These calculated values have been blurred a little, so none is exact

Task: estimate the approximate HSE06 result for Al on Zr's site in monoclinic ZrO2 (remark: the host may rearrange around Al_Zr(+1)).
Answer: ε(+1/0) above the valence band maximum 1.25 eV

Q: What does approximate HSE06 give for a Mg vacancy beside a F_O substitution in MgO (Fm-3m)?
A: The ε(+2/+1) above the valence band maximum is 0.23 eV.

Q: What does approximate HSE06 give for As on Si's site next to C on O's site in alpha-quartz SiO2 (remark: As_Si–C_O can rearrange into a lower defect)?
A: The transition level above valence band (0/-1) is 5.67 eV.

Task: estimate the approximate HSE06 result for the Li_i defect paired with the Li-on-Ga substitution at nearest-neighbour distance in wurtzite GaN (P63mc).
Answer: 0/-1 level relative to the VBM 0.5 eV

Q: What does approximate HSE06 give for the V_Mo-V_Mo pair in 2H-MoS2 (P63/mmc) (remark: v_Mo–v_Mo(-1) can rearrange into a lower defect; v_Mo–v_Mo can rearrange into a lower defect; the host may rearrange around v_Mo–v_Mo(-1))?
A: The -1/-2 level, VBM-referenced is 0.61 eV.

Q: What does approximate HSE06 give for the nearest-neighbour pair of the V_O defect and Al on the Y sublattice in bixbyite Y2O3?
A: The position of the +2/+1 level above the VBM is 3.63 eV.

Q: What does approximate HSE06 give for Si at a Hf site next to a Ta atom occupying a Hf site in baddeleyite-type HfO2?
A: The transition level above valence band (0/-1) is 4.35 eV.

Q: What does approximate HSE06 give for a tungsten atom occupying an indium site next to an extra, interstitial oxygen atom in bixbyite In2O3?
A: The location of ε(+3/+1) above the valence band edge is 1.72 eV.

Task: estimate the approximate HSE06 result for substitutional Fe on the Al sublattice in sapphire (Al2O3).
Answer: ε(+2/+1) referenced to the valence band edge 0.86 eV

Q: What does approximate HSE06 give for substitutional scandium on the silicon sublattice beside gallium at a silicon site in 4H-SiC (P63mc)?
A: The position of the 0/-1 level above the VBM is 0.56 eV.

Task: estimate the approximate HSE06 result for the Al_Si-Ti_Hf pair in hafnon, HfSiO4.
Answer: +1/0 thermodynamic level (from VBM) 0.27 eV

Q: What does approximate HSE06 give for Ga in place of one Si atom next to a Fe interstitial in silicon (remark: at or just beyond a band edge in HSE06)?
A: The transition level for 0/-1 relative to the VBM is 1.31 eV.